Approximate values: calculated results with some random noise added.

Method: approximate HSE06; property: complex binding energy (energy released on pairing) for Fermi level at the conduction band minimum; structure: a complex of a H interstitial defect and a H interstitial defect (H$_{\mathrm{i}}$–H$_{\mathrm{i}}$) in bixbyite Sc$_2$O$_3$; value: about -0.1 eV.
Method: approximate HSE06; property: double acceptor level (-1/-2) above E$_v$; structure: a complex of a Mg dopant on a B site and a vacancy on the B sublattice (Mg$_{\mathrm{B}}$–V$_{\mathrm{B}}$) in zinc-blende BN (remark: Mg_B–v_B can rearrange into a lower defect); value: 2.4 eV.
In this work, the valence band offset (film relative to the substrate) for a film of HgCdO$_2$(100) on AlGaN$_2$(010) [wurtzite (10-10)] at the approximate r²SCAN+rVV10 with HSE06 band edges level is 0.13 eV.
Note that the approximate HSE06 complex binding energy (energy released on pairing) for neutral pair from neutral constituents for a complex of a Cl dopant on a S site and a H interstitial defect (Cl$_{\mathrm{S}}$–H$_{\mathrm{i}}$) in zinc-blende ZnS (F$\bar{4}$3m) is 2.43 eV.
Applied to vacancy-assisted diffusion of substitutional Mo on Al sites in fcc Al, approximate r²SCAN gives the energy required to form a vacancy as 1.04 eV.
If approximate r²SCAN is used for Au migration by the interstitial mechanism in SnO2 (P42/mnm, rutile, charge +3), the resulting migration barrier E$_m$ in the [0 0 1] direction is about 0.8 eV.
The short answer is that the approximate r²SCAN complex binding energy (energy released on pairing) for (Ta$_{\mathrm{Hf}}$–Y$_{\mathrm{Hf}}$) (q = -3) formed from Ta$_{\mathrm{Hf}}$ (q = -2) + Y$_{\mathrm{Hf}}$ (q = -1) for a complex of a Ta dopant on a Hf site and an Y dopant on a Hf site (Ta$_{\mathrm{Hf}}$–Y$_{\mathrm{Hf}}$) in ferroelectric orthorhombic HfO$_2$ (remark: some electrons of Ta_Hf–Y_Hf(-3) may be the host's own) is -0.1 eV.
